Machine-learning estimates

Calculations on a dilute Al solute in Ag (Fm-3m) with ML-DFT-r2SCAN yield a dissolution energy from the elemental solute of -0.16 eV.

Calculations on Al3Ga on amorphous ZrO2 with ML-DFT-r2SCAN (remark: a learned potential made the glass) yield a rigid work of separation of 1.99 J m⁻².

With ML-DFT-r2SCAN, we obtain for CuCrWF4 (Imma) a shear modulus μ of 16.1 GPa.

With ML-r2SCAN+rVV10, we obtain for Tl3SbI6 (P21/c) a predicted E$_{gap}$ of 1.85 eV.